Approximate values: calculated results with some random noise added.

The entry for Ia-3 Pr2O3(100) on R-3 La4Ti3O12(10-14) (remark: 4f levels left out) records the approximate r2SCAN+rVV10 with HSE06 band edges valence offset (film less substrate) as about -0.20 eV.
The entry for W on In's site next to Zn on In's site in bixbyite In2O3 (Ia-3) records the approximate hybrid DFT (HSE06) binding energy (positive if they attract) (between neutral defects) as 2.6 eV.
System: Cu migration by the interstitial mechanism in Y3Al5O12 (Ia-3d, garnet, charge +2, unpaired electrons: 1); functional: approximate DFT (r2SCAN); upper bound on the migration barrier (in all three dimensions): 0.9 eV.
For crystalline V3TiN4 deposited on amorphous ZrO2, interfacial oxygen 7 nm⁻² (remark: a learned potential made the glass), approximate DFT (r2SCAN) gives the unrelaxed work of separation as about 4.4 J/m².
Estimated hole barrier for the α-Ga2O3(0001)–HfMo2 interface (remark: this method failed its lab check) (approximate r2SCAN with HSE06 band edges): 4.42 eV.
For reference, the approximate DFT (r2SCAN) segregation energy at the deepest site for C in Ir at 900 K is about -1.79 eV.
For a V_Ga-As_N pair in GaN (remark: As_N–v_Ga(0) can rearrange into a lower defect; As_N–v_Ga can rearrange into a lower defect), the approximate hybrid DFT (HSE06) binding energy (positive if they attract) (between neutral defects) is 3.9 eV.
